Estimated by a model fitted to DFT

At the estimated r²SCAN+rVV10 level, a film of cubic RbMnF3(100) on tetragonal Cu2CdGeSe4(001) shows a work of separation of 0.53 J/m². At the estimated r²SCAN+rVV10 level, V(110) on BeAl2O4(100) (olivine structure) (remark: this method failed a lab check: a work of adhesion's change between two substrates) shows a work of separation of 2.1 J/m². At the estimated r²SCAN+rVV10 level, a film of orthorhombic TiSi(001) on hexagonal AuSn(0001) shows a work of separation of 2.55 J/m². At the estimated r²SCAN+rVV10 level, Fm-3m ScAs(100) on P212121 BaSiO3(001) (remark: this method failed a lab check: work of separation) shows a work of separation of 0.78 J/m². According to estimated r²SCAN+rVV10, a film of hcp Lu(0001) on cubic DyH2(111) has a work of separation of 1.99 J/m². According to estimated r²SCAN+rVV10, a film of cubic ScS(100) on pyrite-type PdAs2(100) has a work of separation of 1.63 J/m². According to estimated r²SCAN+rVV10, a film of 413 MAX phase AlTi4N3(0001) on orthorhombic BaPd(111) has a work of separation of 2.6 J/m². According to estimated r²SCAN+rVV10, a film of cubic TiC(100) on L12 NbIr3(100) has a work of separation of 4.09 J/m². At the estimated r²SCAN+rVV10 level, P63/mcm Nb5N6(0001) on Fm-3m NiSi2(111) shows a work of separation of 2.27 J/m². At the estimated r²SCAN+rVV10 level, a film of cubic Ir(110) on cubic FeNi3(110) shows a work of separation of 4.91 J/m². At the estimated r²SCAN+rVV10 level, a film of orthorhombic Ru5Si3(110) on hexagonal Ho(0001) shows a work of separation of 4.18 J/m². At the estimated r²SCAN+rVV10 level, I4/mmm Pa(101) on I4/mmm Pt2Si(100) shows a work of separation of 4.46 J/m².